Calculated results with some random noise added

When Ca migration by the vacancy mechanism in Sc2O3 (space group Ia-3) (bixbyite, on Sc's site, paired with a vacancy of Sc, charge -4) is calculated with approximate r2SCAN (remark: The guest and the vacancy have formal charges of one sign, so they may repel, and be kept together only by the definition), the migration barrier (in all three dimensions) is 2.61 eV.
We ran approximate HSE06 on C on Si's site next to a vacancy of Si in beta-Si3N4 (remark: C_Si–v_Si(+1) can rearrange into a lower defect; the host may rearrange around C_Si–v_Si(+1); C_Si–v_Si can rearrange into a lower defect; v_Si can rearrange into a lower defect) and found that its fixed-charge binding energy for C_Si(+1) + v_Si(0) → C_Si–v_Si(+1) is 2.45 eV.
We ran approximate HSE06 on the Hf_La-O_i complex in hexagonal La2O3 (remark: the host may rearrange around Hf_La–O_i(-3)) and found that its -1/-3 charge-state transition energy above the VBM is 5.41 eV.
When W migration by the interstitial mechanism in Al2O3 (space group R-3c) (corundum, charge +2, unpaired electrons: 2) is calculated with approximate r2SCAN (remark: 1 of the search's elastic bands or relaxations gave no result, which could hide a lower path), the migration energy (along [0 0 1]) is 3.55 eV.
When a Si_Ga substitution beside substitutional beryllium on the gallium sublattice in β-Ga2O3 (space group C2/m) is calculated with approximate HSE06, the neutral-state association energy is 3.57 eV.
When a nearest-neighbor pair of a Ta_Hf substitution and a C_O substitution in HfO2 (space group Pca21) is calculated with approximate HSE06, the neutral-state association energy is 2.79 eV.
When substitutional La on the Zr site in the first coordination shell of one Ta atom in place of a host Zr atom in m-ZrO2 is calculated with approximate HSE06 (remark: the host may rearrange around La_Zr–Ta_Zr(+2)), the ε(+2/+1) above the valence band maximum is -0.34 eV.
When the C_As-V_Ga pair in zinc-blende GaAs is calculated with approximate HSE06 (remark: C_As–v_Ga can rearrange into a lower defect), the ε(-2/-3) − E_V is 0.61 eV.
We ran approximate r2SCAN on the Sb interstitial carrying total charge -1 in rhombohedral YOF (remark: In r2SCAN the search met a form with two or more host atoms on other elements' sites, 1.8 eV under the path's top) and found that its migration barrier (within the (0 0 1) plane) is 1.99 eV.
When the F-on-O substitution in the first coordination shell of the H_i defect in rutile SnO2 is calculated with approximate HSE06, the complex binding energy for total charge +2 is -0.43 eV.
When the H_i-H_i complex in zinc-blende ZnS (space group F-43m) is calculated with approximate HSE06, the defect-pair binding energy for H_i(+1) + H_i(+1) → H_i–H_i(+2) is -0.35 eV.
We ran approximate HSE06 on Al on Si's site next to Si on C's site in 4H-SiC and found that its binding energy (positive if they attract) (between neutral defects) is 0.63 eV.
We ran approximate HSE06 on the nearest-neighbour configuration of Al substituting for Ga and the In monovacancy in InGaZnO4 (space group P2/m) (an ordered alloy) (remark: the host may rearrange around Al_Ga–v_In(0); Al_Ga–v_In(-2) can rearrange into a lower defect; Al_Ga–v_In can rearrange into a lower defect) and found that its 0/-2 level relative to the VBM is 1.68 eV.
We ran approximate HSE06 on a complex of a Sc_Hf substitution and Sr at a Hf site in Hf0.5Zr0.5O2 in hafnia's polar orthorhombic form, with Hf and Zr in alternate (001) planes (remark: the host may rearrange around Sc_Hf–Sr_Hf(+2); the host may rearrange around Sc_Hf–Sr_Hf(+1)) and found that its thermodynamic +2/+1 level above the valence band is -0.34 eV.
When the 1NN complex of Ca on the Al sublattice with O on the N sublattice in wurtzite AlN is calculated with approximate HSE06, the binding energy evaluated at mid-gap is 1.15 eV.
We ran approximate HSE06 on a nearest-neighbor pair of a vacancy on the germanium site and a germanium vacancy in zinc-blende SiGe (an ordered alloy) (remark: v_Ge–v_Ge(0) can rearrange into a lower defect; v_Ge(0) can rearrange into a lower defect) and found that its neutral complex dissociation energy is 1.36 eV.
We ran approximate HSE06 on a C_i interstitial beside magnesium substituting for carbon in C (space group Fd-3m) and found that its -1/-2 charge-state transition energy above the VBM is 4.51 eV.
When Si-site Se with an adjacent Si vacancy carrying total charge 0 in Si (diamond-cubic, unpaired electrons: 2) is calculated with approximate r2SCAN (remark: If the spin changes on the way, to 0 unpaired electrons, the barrier in r2SCAN could be as low as 2.00 eV; If the spin changes on the way, to 0 unpaired electrons, the barrier in HSE06 could be as low as 2.01 eV), the diffusion barrier (in all three dimensions) is 2.08 eV.
When O-site F with an adjacent O vacancy carrying total charge +1 in ZrSiO4 (zircon-type) is calculated with approximate r2SCAN (remark: At the highest saddle the closed shell isn't the lowest electronic state), the migration barrier (in all three dimensions) is 4.19 eV.
When a vacancy of B next to interstitial H in cubic BN is calculated with approximate HSE06, the defect-pair binding energy for v_B(-1) + H_i(+1) → v_B–H_i(0) is 5.4 eV.
When the first-neighbour pair formed by one B atom in place of a host Ga atom and an extra Be atom between lattice sites in wurtzite GaN is calculated with approximate HSE06, the binding energy associated with B_Ga(0) + Be_i(+2) + 2 e⁻ → B_Ga–Be_i(0) is 1.51 eV.
When lithium at a beryllium site next to the beryllium vacancy in wurtzite BeO is calculated with approximate HSE06 (remark: Li_Be–v_Be(+1) can rearrange into a lower defect; Li_Be–v_Be can rearrange into a lower defect), the binding energy (positive if they attract) (Li_Be(0) + v_Be(+1) → Li_Be–v_Be(+1)) is -0.05 eV.
When Be on Al's site next to Be on Al's site in zinc-blende AlAs (space group F-43m) is calculated with approximate HSE06, the neutral-state association energy is -0.08 eV.
When the V_O defect next to the O monovacancy in quartz (SiO2) (space group P3221) is calculated with approximate HSE06 (remark: v_O–v_O(+2) may not be converged), the ε(+2/0) − E_V is 2.91 eV.